Predictions of a model fitted to DFT for materials that may not exist (not first-principles results)

Al2Te (space group Cmcm), paired Al-on-Te and Te-on-Al antisites, charge: 0 by ML-r2SCAN+rVV10 -> ΔE for site exchange of a nearby atom pair 1.60 eV
Ho3Mn3Ga2Ge (space group P-62m) by ML-r²SCAN -> shear modulus G 56 GPa